Li5TaO5 [No. 12], point defect H_i, growth conditions giving the lowest defect formation energy
functional: ML-r2SCAN with HSE06 band edges
remark: further charges may be stable
formation energy at the VBM for charge state -1: 5.3 eV

K9SbTe3AsF11 [No. 221], point defect v_F, growth conditions giving the lowest defect formation energy
functional: ML-r2SCAN+rVV10 with HSE06 band edges
remark: further charges may be stable
formation energy at the VBM for charge state -1: 3.3 eV

BaAgScSe3 [No. 11], point defect Au_Sc, growth conditions giving the lowest defect formation energy
functional: ML-r2SCAN+rVV10 with HSE06 band edges
remark: further charges may be stable
formation energy at the VBM for charge state -1: 1.6 eV

SiO2 [No. 72], point defect v_O, growth conditions giving the lowest defect formation energy
functional: ML-r2SCAN+rVV10 with HSE06 band edges
remark: further charges may be stable
formation energy at the VBM for charge state -1: 8.5 eV

BiRuSe [No. 14], point defect As_Se, growth conditions giving the lowest defect formation energy
functional: ML-r2SCAN with HSE06 band edges
remark: further charges may be stable
formation energy at the VBM for charge state -1: 0.9 eV

AgScS2 [P3m1], Zr on Sc's site, in the growth that favours it most
functional: ML-r2SCAN with HSE06 band edges
remark: further charges may be stable
formation energy at the VBM for charge state -1: 3.5 eV

Al2Ge2O7 [No. 15], point defect B_Ge, growth conditions giving the lowest defect formation energy
functional: ML-r2SCAN with HSE06 band edges
remark: further charges may be stable
formation energy at the VBM for charge state -1: 3.9 eV

BaHfN2 [No. 129], point defect Eu_Hf, growth conditions giving the lowest defect formation energy
functional: ML-r2SCAN with HSE06 band edges
remark: further charges may be stable
formation energy at the VBM for charge state -1: 2.6 eV

ScTaO4 [I41/a], interstitial O, in the growth that favours it most
functional: ML-r2SCAN with HSE06 band edges
remark: further charges may be stable
formation energy at the VBM for charge state -1: 5.8 eV

HoAsO4 [I41/amd], F on O's site, in the growth that favours it most
functional: ML-r2SCAN with HSE06 band edges
remark: further charges may be stable
formation energy at the VBM for charge state -1: 5.4 eV

CuSbW2O8 [No. 15], point defect v_Cu, growth conditions giving the lowest defect formation energy
functional: ML-r2SCAN with HSE06 band edges
remark: further charges may be stable
formation energy at the VBM for charge state -1: 0.8 eV

X1-Y2SiO5, point defect C_O, growth conditions giving the lowest defect formation energy
functional: ML-r2SCAN with HSE06 band edges
remark: further charges may be stable
formation energy at the VBM for charge state -1: 7.3 eV